Predictions of a model fitted to DFT for possibly hypothetical materials (not calculations)

scandium orthophosphate (C222<sub>1</sub>, no. 20), (011) face, from the bulk band edges by ML-r²SCAN → ionization potential (IP) 8.71 eV